Estimates, from a fitted model

For each compound: ML-estimated fundamental band gap [electron volts]; ML-estimated atomic volume [Å³ per atom]; ML-estimated Youngs modulus [GPa]
BiTeCl0.4F0.6: 0.69, 28.0, 32.3
YClSe: 3.11, 28.2, 45.7
Fe2Li3Cs3Br3F21: 3.13, 16.18, 25.8
La0.96Fe0.7Ga0.3O3: 2.23, 12.16, 192
RbDyNi2Cl2O3: 2.84, 18.28, 58
Tl2Hg3Te2.4S1.6: 1.14, 29.1, 27.9
AgScSrS3: 2.31, 21.2, 85
NaMgBi2Se2F5: 2.27, 17.85, 62
Sc2Te2Pb2O11: 3.42, 14.04, 127
CsAsPbO4: 3.93, 19.43, 39.1
EuSr2S3: 2.35, 27.1, 83
Zn3CeAs3: 0.33, 21.5, 93
Y2Mn0.9Ca0.1CoO6 (space group P21/c): 1.43, 11.09, 190
EuRbCl3: 3.05, 32.9, 27.0
Al0.9Ga0.1CuO2: 3.36, 10.30, 210
Y0.1Tb0.9V2BiO8 (space group I41/amd): 2.67, 14.03, 109
Co0.97Cu0.03CBiO4: 2.99, 12.34, 83
B2Se2.9S0.1: 2.22, 21.5, 31.4
Na2Gd2Hg4B6O17: 3.30, 12.63, 77
Ge5N4Br2: 2.68, 18.90, 71
Hf0.99Mn0.01S2: 2.02, 22.3, 66
BaMgGe2O6: 4.89, 13.81, 115
ZnYKSe3: 2.54, 27.2, 45.0
CdSe0.07S0.93: 2.32, 25.1, 48.2